Estimated by a model fitted to DFT

ML-estimated r²SCAN+rVV10 predicts that a MoP(0001)/Hf$_{5}$Al$_{3}$N(10$\bar{1}$0) stack has an interfacial work of separation of 4.48 J/m².

ML-estimated r²SCAN+rVV10 gives rhombohedral LiCoO2(10-14) on top of cubic LaAlO3(110) an interfacial work of separation of 1.09 J/m².